Surrogate-model predictions

ZrO2, Pt interstitial in the +1 charge state, monoclinic
functional: surrogate r2SCAN
kinetic barrier to long-range diffusion: 2.89 eV

θ-Al2O3, 1NN complex of W substituting for Al with a single S atom replacing O
functional: ML-HSE06
remark: shallow levels aren't counted
thermodynamic +3/+2 level above the valence band: 1.79 eV

4H-SiC, Li on Si's site next to interstitial Co
functional: surrogate HSE06
remark: shallow levels aren't counted
(0/-1) level measured from the valence band maximum: 1.23 eV

rhombohedral LaAlO3, tungsten substituting for lanthanum beside boron replacing an aluminum atom
functional: ML-HSE06
remark: shallow levels aren't counted
position of the +1/0 level above the VBM: 4.15 eV

bixbyite In2O3 [Ia-3], B substituting for In paired with Zr in place of one In atom
functional: ML-estimated HSE06
binding energy in the neutral charge state: 0.19 eV

HfO2 [Pca21], V_Hf-Ni_i complex
functional: estimated HSE06
remark: shallow levels aren't counted
energy of the +2/0 transition above the valence band top: 1.63 eV

wurtzite GaN [P63mc], C-on-N substitution and an extra F atom between lattice sites side by side
functional: ML-HSE06
remark: shallow levels aren't counted
energy of the +2/0 transition above the valence band top: 0.92 eV

rock-salt MgO, Sn on the Mg sublattice adjacent to C substituting for O
functional: surrogate HSE06
binding energy (positive if they attract) (C_O(0) + Sn_Mg(+2) → C_O–Sn_Mg(+2)): 1 eV

InGaZnO4 [P2/m], K_Ga substitution paired with a hydrogen atom at an interstitial site, an ordered alloy
functional: ML-estimated HSE06
binding energy for all-neutral constituents: 2.97 eV

zinc-blende GaAs, one Si atom in place of a host Ga atom in the first coordination shell of one Ca atom in place of a host Ga atom
functional: ML-estimated HSE06
binding energy when E_F lies at the conduction band's bottom: 0.38 eV

zinc-blende BAs, one Al atom in place of a host B atom next to a single C interstitial
functional: ML-estimated HSE06
remark: shallow levels aren't counted
energy of the +2/0 transition above the valence band top: 0.21 eV

germanium, Al_Ge substitutional defect as a nearest neighbour of an interstitial N atom
functional: ML-estimated HSE06
binding energy (positive if they attract) (Fermi level at mid-gap): 0.95 eV

zinc-blende GaP [F-43m], Y substituting for Ga beside Y replacing a Ga atom
functional: surrogate HSE06
fixed-charge binding energy (q = 0): -0.11 eV

HfZrO4 [Pc], P substituting for Zr next to Cu on the Zr sublattice, an ordered alloy
functional: estimated HSE06
reaction energy gain for Cu_Zr(-3) + P_Zr(+1) → Cu_Zr–P_Zr(-2): 1.13 eV

zinc-blende InP, Fe on In's site next to a vacancy of In
functional: ML-estimated HSE06
stabilization energy of the pair in Fe_In(-1) + v_In(-2) → Fe_In–v_In(-3): -0.21 eV

rutile GeO2, H atom at an interstitial site beside a H atom at an interstitial site
functional: ML-predicted HSE06
binding energy (positive if they attract) (Fermi level at the valence band's top): -0.22 eV